Estimates, from a fitted model

ML-estimated formation enthalpy [eV per atom]:
La4B3: -0.31
Mg2Ir: -0.36
HfAg2F6 (space group P-3m1, no. 164): -2.73
Nb2Sm: 0.02
GdCo0.95Fe0.05O2.968: -2.60
BaCl2H12O6: -1.31
TiPd3O8: -1.13
La3Pb4: -0.71
scandium monoboride (ScB): -0.80
Ti0.88Nb0.12O0.0021: -0.02
BaCl2Rb4S2: -1.93
Sb3Sn (space group R-3m, no. 166): -0.03
Ga4CO4: -1.72
Pt0.97S1.9Se0.1: -0.36
Nd7Se6I9 (space group P2/c, no. 13): -1.92
PdNa2O3: -1.25
AlC2: 0.19
OsSi3: -0.18
Bi8O9: -1.15
SbI2: -0.23
Zn13Ho: -0.21
YSr: 0.00
MnCuReCO7: -1.54
NaH2BrO (space group Cmcm, no. 63): -1.36
O7H5: -0.28
Mn2SrSi2: -0.40
Ni6Cu9Al3La2: -0.28
Ag3SbSe3: -0.18
Cl6F6: -0.50
PNSe: -0.18
Sc3Nb2: -0.04
TlCo2Te2: -0.14